Calculated results with some random noise added

At the approximate DFT (r2SCAN) level, H migration by the interstitial mechanism in ZnTe (space group F-43m) (zinc-blende, charge +1) shows a migration barrier (in all three dimensions) of 0.36 eV.

At the approximate hybrid DFT (HSE06) level, Ca on Al's site next to a vacancy of N in wurtzite AlN (space group P63mc) shows a binding energy (positive if they attract) (Fermi level at the conduction band's bottom) of 0.38 eV.

According to approximate hybrid DFT (HSE06), O_Se-P_Se in 2H-WSe2 has a binding energy (positive if they attract) (O_Se(0) + P_Se(-1) → O_Se–P_Se(-1)) of -0.18 eV.

According to approximate hybrid DFT (HSE06), C_O-Zr_Ga in monoclinic Ga2O3 (remark: C_O–Zr_Ga(+5) has rearranged away from the named sites; C_O–Zr_Ga(+5) may not be converged) has a binding energy (positive if they attract) (C_O(+4) + Zr_Ga(+1) → C_O–Zr_Ga(+5)) of -1.53 eV.

At the approximate hybrid DFT (HSE06) level, Al_Si-Se_Si in c-Si shows a transition level above valence band (+1/0) of 1.24 eV.

According to approximate hybrid DFT (HSE06), In_Zn-Li_Zn in zinc-blende ZnSe has a binding energy (positive if they attract) (between neutral defects) of 2.57 eV.

At the approximate hybrid DFT (HSE06) level, Al_Ga-C_Ga in hexagonal GaN shows a binding energy (positive if they attract) (Al_Ga(0) + C_Ga(+2) → Al_Ga–C_Ga(+2)) of 0.43 eV.

According to approximate hybrid DFT (HSE06), C_O-Va_O in alpha-Al2O3 (remark: the host may rearrange around C_O–v_O(+8); C_O–v_O(+8) may not be converged; C_O(+6) may not be converged) has a binding energy (positive if they attract) (Fermi level at the valence band's top) of -3.16 eV.

According to approximate DFT (r2SCAN), copper diffusing interstitially in anatase TiO2 (q = +1) has a migration barrier (in all three dimensions) of 0.25 eV.

According to approximate hybrid DFT (HSE06), Te on As's site next to Zn on Ga's site in zinc-blende GaAs (space group F-43m) has a binding energy (positive if they attract) (Te_As(+1) + Zn_Ga(-1) → Te_As–Zn_Ga(0)) of 0.76 eV.

According to approximate hybrid DFT (HSE06), Va_B-Va_N in cubic BN has a transition level below conduction band (+1/0) of 3.84 eV.

At the approximate hybrid DFT (HSE06) level, Va_Zn-H_i in wurtzite ZnO (space group No. 186) shows a transition level above valence band (+1/0) of 0.17 eV.

At the approximate DFT (r2SCAN) level, He migration by the interstitial mechanism in Ta (space group Im-3m) (bcc) shows a migration barrier (in all three dimensions) of 0 eV.

At the approximate hybrid DFT (HSE06) level, B on Si's site in 4H-SiC (space group P63mc) shows a transition level above valence band (0/-1) of 0.58 eV.

At the approximate hybrid DFT (HSE06) level, Sr on Hf's site next to Y on Hf's site in HfO2 (space group Pca21) (remark: the host may rearrange around Sr_Hf–Y_Hf(+2); the host may rearrange around Sr_Hf–Y_Hf(+1)) shows a transition level below conduction band (+2/+1) of 5.92 eV.

According to approximate hybrid DFT (HSE06), Ag_Zn-Cl_S in zinc-blende ZnS has a transition level above valence band (+1/0) of -0.19 eV.

According to approximate hybrid DFT (HSE06), Al_Ge-Ga_Ge in argutite (GeO2) has a binding energy (positive if they attract) (between neutral defects) of 0.13 eV.

At the approximate hybrid DFT (HSE06) level, O_P-Sn_In in ZB InP shows a transition level above valence band (+2/0) of 0.34 eV.

At the approximate hybrid DFT (HSE06) level, La_Hf-Ti_Hf in hafnon (HfSiO4) shows a transition level below conduction band (-1/-2) of 2.88 eV.

At the approximate DFT (r2SCAN) level, diffusion of niobium-site magnesium via niobium vacancies in bcc Nb shows a migration barrier (in all three dimensions) of 0.19 eV.

At the approximate DFT (r2SCAN) level, tungsten diffusing interstitially in rhombohedral LaAlO3 (q = +2, unpaired electrons: 2) (remark: If the spin changes on the way, to 0 unpaired electrons, the barrier in r2SCAN could be as low as 1.05 eV, or lower if opposite spins part; If the spin changes on the way, to 0 unpaired electrons, the barrier in HSE06 could be as low as 1.02 eV, or lower if opposite spins part) shows a migration barrier (along [1 2 -1]) of 1.83 eV.

According to approximate DFT (r2SCAN), diffusion of oxygen-site chlorine via oxygen vacancies in tetragonal SrTiO3 (q = +3) (remark: The guest and the vacancy have formal charges of one sign, so they may repel, and be kept together only by the definition) has a migration barrier (in all three dimensions) of 0.32 eV.

According to approximate hybrid DFT (HSE06), Hf_In-Hf_In in monoclinic InGaZnO4 (space group No. 10) (compositionally ordered alloy) has a binding energy (positive if they attract) (Hf_In(+1) + Hf_In(+1) → Hf_In–Hf_In(+2)) of 0.02 eV.

According to approximate hybrid DFT (HSE06), Va_Mo-Va_S in 2H-MoS2 (space group No. 194) has a binding energy (positive if they attract) (v_Mo(-1) + v_S(-1) → v_Mo–v_S(-2)) of 2.02 eV.